formula; symmetry; system; theory; remark; result
ordered Sn0.25Ge0.75O2; Immm; N_O; ML-r2SCAN with HSE06 band edges; further charges may be stable; ε(0/-) − E_v 2.26 eV
ScRuN; P3m1; -; an ML model of the bands' velocities (r2SCAN, with PBEsol's spin-orbit correction); -; Drude plasma frequency calculated with r2SCAN 4.70 eV
CaAg4Al8P; C2/c; -; ML-DFT-r2SCAN; -; modulus of elasticity in shear 37.5 GPa
(10-1) Ca2MoC2 surface; C2/m; -; ML-DFT-r2SCAN; -; WF 2.87 eV
InAs/InxAl1−xSb (x = 0.5) interface on GaSb(110); -; -; ML-HSE06 with spin–orbit coupling; this method failed a lab check; conduction band offset ΔE_c (positive if lower in InAs) 1.26 eV
Si1−xGex (x = 0.5625)/Si1−xGex (x = 0.21875) interface on Si0.75Ge0.25(001); -; -; ML-HSE06 with spin–orbit coupling; this method failed a lab check; valence band offset ΔE_v (positive if lower in Si0.78125Ge0.21875) 0.35 eV
Ba5Na4Te3P2S; P21/c; (010) surface, from the bulk band edges; ML-r2SCAN+rVV10; -; ionization potential (IP) 3.38 eV
RbNaS2O7; P-6; -; ML-DFT-r2SCAN; -; electron effective mass 0.60 m₀
tetragonal SnO2(100) covered by tetragonal Hf2Ge(211), fit 2; -; -; ML-r2SCAN+rVV10 with HSE06 band edges; this method failed a lab check; Schottky barrier Φ_n -0.58 eV
Ta3Nb2Al; Cmmm; -; ML-DFT-r2SCAN; -; modulus of elasticity in shear 59 GPa
Ca; Im-3m; dilute Sn solute; ML-DFT-r2SCAN; -; solution energy referenced to the solute's elemental chemical potential -1.38 eV
AgCu3O2; R-3m; Mg_Cu; ML-r2SCAN with HSE06 band edges; further charges may be stable; ε(+/0) − E_v 1.68 eV
AgSc5S8; F-43m; S_Sc; ML-DFT-HSE06; further charges may be stable; ε(+/0) − E_v 0.83 eV
Zn2Co4Sn3Ga; P4mm; -; ML-DFT-r2SCAN; -; modulus of elasticity in shear 53 GPa
ZrSiSe–single-layer ZrNCl interface; -; -; ML-r2SCAN+rVV10 with HSE06 band edges; this method failed a lab check; Schottky barrier Φ_n 0.37 eV
Sb3Sr on amorphous Al2O3 with 2 O/nm² between them; -; -; ML-DFT-r2SCAN; a learned potential made the glass; unrelaxed work of separation 1.72 J/m^2
S14H18I2N2; P1; -; ML-r2SCAN+rVV10; -; effective mass of holes 5.7 m₀
Ag(100)–single-layer BiOI interface; -; -; ML-r2SCAN+rVV10 with HSE06 band edges; this method failed a lab check; Schottky barrier Φ_n -0.57 eV
a-Sc0.8Ga0.2O1.5 on a 4H-SiC substrate; -; -; ML-r2SCAN with hybrid band edges; "a learned potential made the glass; this method failed a lab check"; electron barrier height 0.49 eV
(211) YF surface; Pm-3m; -; ML-DFT-PBEsol; -; WF 2.89 eV
La4N2Te2S; C2/m; -; ML-r2SCAN+rVV10; -; effective mass of holes 0.64 m₀
a-Al2Ti2O7 on a single-layer MoTe2 substrate; -; -; ML-r2SCAN with hybrid band edges; "a learned potential made the glass; this method failed a lab check"; electron barrier height 0.39 eV
(NHTeSF5)(AsF6); P-1; -; ML-r2SCAN+rVV10; -; estimated band gap 4.86 eV
MnSc2HfS6; R3; -; ML-DFT-r2SCAN; -; modulus of elasticity in shear 36.8 GPa